Machine-learning estimates for known or invented materials (not calculations)

SrMg2Sb2(0001)/Ag2ZnSnS4(110) stack by ML-r2SCAN+rVV10 with HSE06 band edges -> valence offset (film less substrate) 0.8 eV
BaSnF6(11-20)/Ge(100) stack by ML-r2SCAN+rVV10 with HSE06 band edges -> valence offset (film less substrate) -6.9 eV
PbSe(111)/TlBiS2(01-12) stack by ML-r2SCAN+rVV10 with HSE06 band edges -> valence offset (film less substrate) 0.7 eV
CsAgO(110)/Cu2SnS3(010) stack by ML-r2SCAN+rVV10 with HSE06 band edges -> valence offset (film less substrate) -0.5 eV
ZnO(11-20)/Bi2S3(100) stack by ML-r2SCAN+rVV10 with HSE06 band edges -> valence offset (film less substrate) -0.8 eV
ZnTe(111)A/TiPtSn(110) stack by ML-r2SCAN+rVV10 with HSE06 band edges -> valence offset (film less substrate) -0.6 eV
Ca4Sb2O(001)/CaCO3(0001) stack by ML-r2SCAN+rVV10 with HSE06 band edges -> valence offset (film less substrate) 4.3 eV
RbDyO2(10-14)/LaBO3(101) stack by ML-r2SCAN+rVV10 with HSE06 band edges (remark: 4f levels left out) -> valence offset (film less substrate) 1.1 eV
Ca2V2O7(001)/BaZrO3(100) stack by ML-r2SCAN+rVV10 with HSE06 band edges -> valence offset (film less substrate) -0.9 eV
YPtSb(110)/La2Hf2O7(110) stack by ML-r2SCAN+rVV10 with HSE06 band edges -> valence offset (film less substrate) 4.2 eV
MgF2(100)/BeSe(100) stack by ML-r2SCAN+rVV10 with HSE06 band edges -> valence offset (film less substrate) -6.3 eV
LaSeF(0001)/WSe2(0001) stack by ML-r2SCAN+rVV10 with HSE06 band edges -> valence offset (film less substrate) 0.4 eV
Sr2Ge(001)/AlGaN2(100) [wurtzite (11-20)] stack by ML-r2SCAN+rVV10 with HSE06 band edges -> valence offset (film less substrate) 2.4 eV
InSb(110)/AgLaOS(102) stack by ML-r2SCAN+rVV10 with HSE06 band edges -> valence offset (film less substrate) 1.2 eV
MgS(100)/SrMgO2(100) [Pnma] stack, fit 2 by ML-r2SCAN+rVV10 with HSE06 band edges -> valence offset (film less substrate) 0.5 eV
Zn3P2(101)/CuInSe2(110) stack by ML-r2SCAN+rVV10 with HSE06 band edges -> valence offset (film less substrate) 0.4 eV
Nd2O2S(0001)/SnWO4(010) stack by ML-r2SCAN+rVV10 with HSE06 band edges (remark: 4f levels left out) -> valence offset (film less substrate) -0.5 eV
I41/amd YVO4(100) on R-3m B6O(10-11) by ML-r2SCAN+rVV10 with HSE06 band edges -> valence offset (film less substrate) -2.8 eV
F-43m TiNiSn(100) on Pa-3 PtAs2(100) by ML-r2SCAN+rVV10 with HSE06 band edges -> valence offset (film less substrate) -0.2 eV
ZnGeN2(010)/trigonal SiO2(01-11) stack by ML-r2SCAN+rVV10 with HSE06 band edges -> valence offset (film less substrate) 2.1 eV
NiPS3(001)/Ge(111) stack by ML-r2SCAN+rVV10 with HSE06 band edges -> valence offset (film less substrate) -1.9 eV
Sr3P2O8(0001)/BeO(0001)A stack by ML-r2SCAN+rVV10 with HSE06 band edges -> valence offset (film less substrate) -0.2 eV
BAs(100)/BaSnO3(100) stack by ML-r2SCAN+rVV10 with HSE06 band edges -> valence offset (film less substrate) 3.0 eV
Ba2SnO4(001)/InP(110) stack, fit 2 by ML-r2SCAN+rVV10 with HSE06 band edges -> valence offset (film less substrate) -1.6 eV